Surrogate-model predictions

monoclinic HfO2 (P21/c), F on O's site next to La on Hf's site by surrogate HSE06 => Eb (Fermi energy at mid-gap, positive = bound) 0.56 eV
wurtzite ZnO (P63mc), N on O's site next to Se on O's site by estimated HSE06 => Eb (N_O⁰ + Se_O⁰ → (N_O–Se_O)⁰, positive = bound) 0.22 eV